Machine-learning estimates, not calculations

ML-r2SCAN+rVV10 predicts that P6/mmm ScB2(0001) on Pm-3m TaIr3(111) has a work of separation of 6 J/m². ML-r2SCAN+rVV10 predicts that an Ag(111) [Fm-3m]/Cs$_{2}$O(0001) [R-3m] stack (remark: this method failed a lab check: work of separation) has a work of separation of 0.5 J/m². ML-r2SCAN+rVV10 predicts that a Ti$_{2}$N(111) [P4$_{2}$/mnm]/LaMg(100) [Pm-3m] stack has a work of separation of 2.2 J/m². ML-r2SCAN+rVV10 gives a Pd$_{3}$Te$_{2}$(010) [Cmcm]/YbSi$_{2}$(10-11) [P6/mmm] stack a work of separation of 2.1 J/m².